ML estimates for possibly hypothetical materials (not calculations):

At the ML-DFT-HSE06 level, AlAs2Cs2Rb (space group P-1, triclinic) shows an estimated min. direct gap of 1.3 eV.

According to ML-DFT-r2SCAN, Ca5La7Pd3 (space group Cc) has a transverse wave speed cT of 1.6 km/s.